Estimates, from a fitted model

# ML-estimated bandgap [electronvolts]; ML-estimated enthalpy of formation [eV/atom]
GdLaO3 = 5.60, -3.78
La3Si0.9AgGe0.1Se7 = 2.14, -1.63
In1.05Na1.12O1.88 = 3.56, -1.87
Al1.9Ga0.1Se3 = 3.05, -1.14
Eu2SrO4 = 3.54, -3.34
Ag2ZnSn0.1Ge0.9S4 = 2.44, -0.49
Na3.62K0.38MgGe2Se6 = 2.51, -1.04
LaCoTeO = 0.81, -1.94
Cr2.397Mn0.294Fe0.294O4 = 2.44, -2.28
CrNaTeF = 1.53, -1.59
Mn2.55Al0.45TeO6 = 2.96, -1.97
Sm3Bi2WCl5O8 = 3.15, -2.50
MgP [Pbca] = 1.53, -0.67
CuCl2O6 = 3.32, -0.22
Ag2GeO3 = 1.96, -1.01
CuAl0.03Ga0.97Te2 = 1.30, -0.36
Sr2Sn0.15Ge0.85N2 = 1.05, -0.80
Zn0.22Ga0.7P0.78S0.3 = 2.21, -0.63
Sb4Ge0.15Sn0.85Se7 = 0.78, -0.29
CrNb2O6 = 0.85, -2.72
Hf3ZnO6 = 4.84, -3.43
RuGa2.83In0.17 = 0.51, -0.36
KYHgSe3 = 2.41, -1.38
Cd0.87Hg0.13Se [R3m] = 1.18, -0.65